Estimated by a model fitted to DFT

With ML-estimated r2SCAN+rVV10, we obtain for the beryllium(0001) [P63/mmc]/titanium(10-10) [P63/mmc] interface an ideal work of separation of 3.86 J m⁻².
With ML-estimated r2SCAN+rVV10, we obtain for the iridium monosilicide (101) [Pnma]/copper indium sulfide (103) [I-42d] interface (remark: this method failed a lab check: work of separation) an ideal work of separation of 1.82 J m⁻².
Calculations on the HfSiS(001) [P4/nmm]/Li2CeP2(0001) [P-3m1] interface with ML-estimated r2SCAN+rVV10 (remark: this method failed a lab check: work of separation) yield an ideal work of separation of 0.47 J m⁻².
With ML-estimated r2SCAN+rVV10, we obtain for the ruthenium dioxide (100) [P42/mnm]/BaNb4O6(001) [P4/mmm] interface an ideal work of separation of 2.12 J m⁻².
Calculations on the niobium diarsenide (20-1) [C2/m]/titanium hydride (101) [I4/mmm] interface with ML-estimated r2SCAN+rVV10 yield an ideal work of separation of 2.06 J m⁻².
With ML-estimated r2SCAN+rVV10, we obtain for the YGa2(10-11) [P6/mmm]/HoTl(110) [Pm-3m] interface an ideal work of separation of 1.94 J m⁻².
Calculations on F-43m NiMnSb(100) on Fm-3m Ag(111) with ML-estimated r2SCAN+rVV10 yield an ideal work of separation of 2.23 J m⁻².
Calculations on I4/m Zr5Te4(110) on R-3m RbNdS2(10-14) with ML-estimated r2SCAN+rVV10 (remark: this method failed a lab check: work of separation) yield an ideal work of separation of 0.52 J m⁻².
Calculations on the BaNb7O9(001) [P4/mmm]/TiRe(100) [Pm-3m] interface with ML-estimated r2SCAN+rVV10 yield an ideal work of separation of 2.06 J m⁻².
With ML-estimated r2SCAN+rVV10, we obtain for the barium stannate (100) [Pm-3m]/ruthenium ditelluride (100) [Pa-3] interface an ideal work of separation of 0.51 J m⁻².
With ML-estimated r2SCAN+rVV10, we obtain for P63/mmc PdTe(10-10) on Pnma SrSnO3(001) (remark: this method failed a lab check: work of separation) an ideal work of separation of 0.57 J m⁻².
Calculations on Cmcm InI(111) on Pnnm RuSb2(010) with ML-estimated r2SCAN+rVV10 yield an ideal work of separation of 0.66 J m⁻².
Calculations on P63/m LaBr3(11-20) on Fdd2 PtF4(010) with ML-estimated r2SCAN+rVV10 yield an ideal work of separation of 0.66 J m⁻².
With ML-estimated r2SCAN+rVV10, we obtain for the dysprosium oxide (110) [Ia-3]/gallium phosphide (110) [F-43m] interface an ideal work of separation of 1.4 J m⁻².
Calculations on Fm-3m NbN(100) on P6/mmm YCo5(10-10) with ML-estimated r2SCAN+rVV10 yield an ideal work of separation of 3.17 J m⁻².
Calculations on the tungsten(100) [Pm-3n]/yttrium diboride (10-11) [P6/mmm] interface with ML-estimated r2SCAN+rVV10 yield an ideal work of separation of 4.29 J m⁻².